Estimated by a model fitted to DFT

Compound	Symmetry	Case	Theory	Remark	Result
diamond-cubic Ge	-	(In_Ge–Be_i) defect complex	ML-HSE06	-	binding energy E_b for In_Ge^{1-} + Be_i^{0} → (In_Ge-Be_i)^{1-} (energy released on pairing) 0.25 eV
4H-SiC	P63mc	Zr on Si's site next to interstitial H	ML-estimated HSE06	shallow levels aren't counted	transition level (1+/1-) above E_v 1.86 eV
zinc-blende SiGe	F-43m	Ag on Si's site next to N on Ge's site, an ordered alloy	estimated HSE06	-	binding energy E_b for Ag_Si^{0} + N_Ge^{0} → (Ag_Si-N_Ge)^{0} (energy released on pairing) 1.67 eV
quartz (SiO2)	P3221	(Lu_Si–N_O) defect complex	surrogate HSE06	-	binding energy E_b for Lu_Si^{0} + N_O^{1+} → (Lu_Si-N_O)^{1+} (energy released on pairing) 2.18 eV
zircon-type HfSiO4	-	interstitial Sb (Sb_i) diffusion, q=+5	ML-predicted HSE06	-	migration barrier 1.95 eV
beta-Ga2O3	-	(Mo_Ga–Ga_i) defect complex	ML-HSE06	-	binding energy E_b for E_F at midgap (energy released on pairing) -0.44 eV
zinc-blende CdTe	F-43m	(Ag_Cd–N_i) defect complex	surrogate HSE06	-	binding energy E_b for Ag_Cd^{1-} + N_i^{1-} → (Ag_Cd-N_i)^{2-} (energy released on pairing) -0.31 eV
alpha-quartz GeO2	-	(C_O–V_O) defect complex	ML-estimated HSE06	-	binding energy E_b for neutral defects (energy released on pairing) 1.05 eV